ML estimates for materials that may not exist (not first-principles results):

We ran ML-r2SCAN meta-GGA on Ca4CuZn3 (space group Pmm2, #25) and found that its estimated Eg is 0.00 eV.
When the InGaAs (68.75% In)–AlAsSb (87.5% Sb) heterointerface, pseudomorphic on Zn0.03Cd0.97S(001) is calculated with ML-HSE06 + SOC (remark: this method failed a lab check), the conduction-band offset (AlAs0.125Sb0.875 minus In0.6875Ga0.3125As) is 0.92 eV.